Estimated by a model fitted to DFT

{"formula": "cubic ZrB₁₂(110)/cubic LiCl(100) interface", "xc": "surrogate r2SCAN+rVV10", "remark": "this method failed a lab check: work of separation", "interfacial work of separation [J m-2]": 0.63}
{"formula": "orthorhombic Sr₂Ge(001)/hexagonal GaN(101̄0) interface", "xc": "surrogate r2SCAN+rVV10", "interfacial work of separation [J m-2]": 1.47}